# Neural-network predictions for known or invented materials

## orthorhombic As2N5 (#33)
ML-r2SCAN results
predicted least direct gap: 2.64 eV

## monoclinic Rb2CsPaS4 (#10)
ML-r2SCAN results
predicted least direct gap: 1.76 eV

## rhombohedral Mg3Ni2HgO6 (#166)
ML-r2SCAN+U results
predicted least direct gap: 1.65 eV

## orthorhombic SmBiS3 (#62)
ML-HSE06 results
remark: 4f levels left out
predicted least direct gap: 2.19 eV

## cubic rubidium hexafluoroantimonate (#206)
ML-HSE06 results
predicted least direct gap: 7.71 eV

## triclinic TlIr2(P2O7)2 (#2)
ML-HSE06 results
predicted least direct gap: 0.95 eV

## trigonal NaLa2PaS2O12 (#164)
ML-r2SCAN results
predicted least direct gap: 2.82 eV

## triclinic MgV4O8 (#2)
ML-r2SCAN+U results
predicted least direct gap: 0.64 eV

## orthorhombic ThGeTe4 (#36)
ML-HSE06 results
predicted least direct gap: 1.02 eV

## tetragonal MoOI4 (#87)
ML-HSE06 results
predicted least direct gap: 0.87 eV

## Zn3Sb6O11 (P-3m1)
ML-HSE06 results
predicted least direct gap: 3.01 eV

## monoclinic neptunium(V) oxide (#15)
ML-r2SCAN+U results
predicted least direct gap: 1.58 eV

## rhombohedral CNBr (#160)
ML-HSE06+D3 results
predicted least direct gap: 6.19 eV

## monoclinic cesium tetrabromoaluminate (#13)
ML-r2SCAN+rVV10 results
predicted least direct gap: 5.01 eV

## trigonal MnPdTeO6 (#149)
ML-r2SCAN+U results
predicted least direct gap: 1.42 eV

## cubic Lu3YO6 (#206)
ML-r2SCAN results
predicted least direct gap: 4.14 eV

## monoclinic AcH3CO2F3 (#14)
ML-r2SCAN+rVV10 results
predicted least direct gap: 5.97 eV

## monoclinic K2Sc2ZrS6 (#12)
ML-r2SCAN+rVV10 results
predicted least direct gap: 2.43 eV

## Si12F13NO8 (P-1)
ML-HSE06 results
predicted least direct gap: 4.32 eV

## orthorhombic K2CdSiSe4 (#29)
ML-HSE06 results
predicted least direct gap: 3.04 eV

## orthorhombic Ca14Sc7ZnIn7O36 (#36)
ML-r2SCAN results
predicted least direct gap: 3.29 eV

## orthorhombic Ag2GeTeSe2 (#36)
ML-r2SCAN results
predicted least direct gap: 0.51 eV

## monoclinic CaSb2I2 (#12)
ML-HSE06 results
predicted least direct gap: 1.25 eV

## rhombohedral GaHfZrRh2CuSn2 (#160)
ML-HSE06 results
predicted least direct gap: 1.21 eV